Estimates for ideal, clean interfaces

compound, method, remark, result
TaNi2(001)/La2O2Se(01-11) stack, estimated r2SCAN+rVV10, this method failed a lab check: work of separation, ideal work of separation (W_sep) 1.6 J m⁻²
RhSi(110)/InGaAs2(100) [zincblende (110)] stack, estimated r2SCAN+rVV10, this method failed a lab check: work of separation, ideal work of separation (W_sep) 1.4 J m⁻²
Ni3Sn4(100)/NbSe2(0001) stack, estimated r2SCAN+rVV10, -, ideal work of separation (W_sep) 1.5 J m⁻²
Ta(110) in contact with Pb-terminated PbTiO3(100) (tetragonal perovskite structure), estimated r2SCAN+rVV10, this method failed a lab check: a work of adhesion's change between two substrates, separation work 1.6 J m⁻²